Approximate values: calculated results with some random noise added.

The approximate r²SCAN+rVV10 data give the unrelaxed work of separation W_sep for the Re(10-10)–monolayer ZrS2 interface (remark: the sheet didn't stay whole) as about 2.2 J/m2.
With approximate PBE0, the (0/−) level relative to the valence band maximum for a pair made of gallium replacing zirconium and magnesium replacing zirconium in monoclinic ZrO2 (remark: the host may rearrange around Ga_Zr–Mg_Zr(0); the host may rearrange around Ga_Zr–Mg_Zr(-1)) is 1.13 eV.
With approximate DFT (r2SCAN), the complex binding energy (C_{O}²⁻ + Zn_{Al}⁻ ⇌ (C_{O}-Zn_{Al})³⁻, energy cost of separating the pair) for a pair made of carbon replacing oxygen and zinc replacing aluminum in alpha-Al2O3 (remark: C_O–Zn_Al(-3) has rearranged away from the named sites) is -0.69 eV.
The entry for a pair made of chlorine replacing tellurium and a vacant tellurium site in cubic ZnTe (F-43m) records the approximate hybrid DFT (HSE06) metastable (3+/2+) level relative to the valence band maximum as 1.3 eV.
The short answer is that the approximate DFT (r2SCAN) diffusion activation energy Q for ruthenium-vacancy-assisted migration of ruthenium-site silicon in hcp Ru is 3.75 eV.
Method: approximate DFT (r2SCAN); property: migration barrier for 3D diffusion; structure: aluminum diffusing interstitially in zinc blende GaAs (charge state +1); value: 1.1 eV.
Note that the approximate DFT (r2SCAN) migration barrier along [0 0 1] for platinum diffusing interstitially in orthorhombic Si2N2O (charge state 0) is 0.76 eV.
The approximate DFT (r2SCAN) result for the E(solute at interface) − E(solute in bulk InP) of the copper interstitial at the interface between In0.5Al0.5As and the InP(001) substrate (0.72×10¹⁴ per cm²) is about -0.01 eV.
If approximate hybrid DFT (HSE06) is used for Cl on O's site next to Zn on Al's site in α-Al2O3 (R-3c), the resulting (+/0) level's depth below the conduction band minimum is about 7.2 eV.
The approximate r²SCAN+rVV10 with HSE06 band edges data give the hole barrier from InNbO4 into BN for a wolframite InNbO4(110)/c-BN(110) stack as -1.43 eV.
When Fm-3m Mg2Ge(110) on Ibam Ba2ZnAs2(010) is treated with approximate r²SCAN+rVV10 with HSE06 band edges, the hole barrier from Mg2Ge into Ba2ZnAs2 is about 1.2 eV.
Within the approximate HSE06 + spin-orbit coupling approximation, the hole barrier from In0.1875Al0.1875Ga0.625As into AlAs0.3125P0.6875 for the In0.1875Al0.1875Ga0.625As–AlAs0.3125P0.6875 heterointerface (substrate: GaAs(001)) takes the value 0.8 eV.
